Estimates for ideal, clean interfaces

ML-predicted r2SCAN+rVV10 run on CuAu(101) on SiO2(101) (α-cristobalite structure) (remark: this method failed a lab check: a work of adhesion's change between two substrates) finished: work of separation = 0.4 J/m²
ML-predicted r2SCAN+rVV10 run on film of Be(0001) on C-terminated Ti3AlC(111) (remark: this method has passed no lab check, and failed one on pairs that react) finished: work of separation = 3.87 J/m²
ML-predicted r2SCAN+rVV10 run on cubic LaH2(110)/AlB2-type YSi2(10-10) junction finished: work of separation = 1.48 J/m²
ML-predicted r2SCAN+rVV10 run on rhombohedral NdAlO3(10-14)/rhombohedral LaAlO3(10-14) junction finished: work of separation = 3.68 J/m²
ML-predicted r2SCAN+rVV10 run on Fddd RuGa2(001) on R-3m BaSiF6(11-20) finished: work of separation = 0.54 J/m²
ML-predicted r2SCAN+rVV10 run on L10 MnPt(001)/tetragonal Ta2Si(101) junction finished: work of separation = 4.03 J/m²
ML-predicted r2SCAN+rVV10 run on cubic Pd3Sn(100)/trigonal CaZn2As2(10-11) junction (remark: this method failed a lab check: work of separation) finished: work of separation = 1.93 J/m²
ML-predicted r2SCAN+rVV10 run on film of AgMg(110) on MoC(10−10) (remark: this method has passed no lab check, and failed one on pairs that react) finished: work of separation = 2.64 J/m²
ML-predicted r2SCAN+rVV10 run on Pm-3m RuAl(110) on Pm-3n Nb3Pt(110) finished: work of separation = 4.71 J/m²
ML-predicted r2SCAN+rVV10 run on cubic ZrOS(110)/tetragonal HgCdTe2(100) [zincblende (110)] junction finished: work of separation = 0.42 J/m²
ML-predicted r2SCAN+rVV10 run on Pm-3m ScRh3(110) on F-43m BeTe(100) (remark: this method failed a lab check: work of separation) finished: work of separation = 2.77 J/m²
ML-predicted r2SCAN+rVV10 run on cubic RuAl(100)/monoclinic Cu2SnS3(010) junction (remark: this method failed a lab check: work of separation) finished: work of separation = 3.74 J/m²